Q: What does ML-DD-RSH-CAM give for tetragonal K2NaZrSeBrF4 (space group I4mm)?
A: The estimated band gap is 6.55 eV.

Q: What does ML-GW (G₀W₀@r2SCAN) give for Rb3AsTeSeS2 (space group P21/c)?
A: The estimated band gap is 3.62 eV.

Q: What does ML-HSE06 give for LuAgZn2Te4 (space group R3m)?
A: The estimated band gap is 1.48 eV.

Q: What does ML-HSE06 give for monoclinic CeVO4F (space group C2/m)?
A: The estimated band gap is 3.26 eV.

Q: What does ML-HSE06 give for monoclinic Na2PaPuTe4 (space group P2/m)?
A: The estimated band gap is 0.00 eV.

Q: What does ML-HSE06 give for Na5AtBr4 (space group C2/m)?
A: The estimated band gap is 3.89 eV.

Q: What does ML-HSE06 give for tetragonal K2Y4Ge2S11 (space group P4/ncc)?
A: The estimated band gap is 2.72 eV.

Task: estimate the ML-DD-r2SCANH with spin-orbit coupling result for orthorhombic CaGaInSe4 (space group Ama2).
Answer: estimated band gap 3.01 eV

Q: What does ML-HSE06 give for monoclinic Sm2MnInO6 (space group P21/c) (remark: 4f levels left out)?
A: The estimated band gap is 2.71 eV.

Q: What does ML-HSE06 give for cubic C36H34N4O4 (space group Ia-3)?
A: The estimated band gap is 3.07 eV.

Task: estimate the ML-HSE06 result for Zr4C3S (space group P42/mmc).
Answer: estimated band gap 0.00 eV

Task: estimate the ML-HSE06 result for orthorhombic Zn2ZrO4 (space group Imma).
Answer: estimated band gap 3.96 eV

Q: What does ML-DD-r2SCANH with spin-orbit coupling give for hexagonal Al4Se3S (space group P63mc)?
A: The estimated band gap is 2.45 eV.

Q: What does ML-HSE06 give for rhombohedral Ge(PrO3)F (space group R3m) (remark: 4f levels left out)?
A: The estimated band gap is 5.80 eV.

Q: What does ML-HSE06 give for orthorhombic Ga5Sb3O3 (space group Pmm2)?
A: The estimated band gap is 0.10 eV.

Q: What does ML-HSEsol give for tetragonal Mg16La15Ag32Te (space group P-4)?
A: The estimated band gap is 0.00 eV.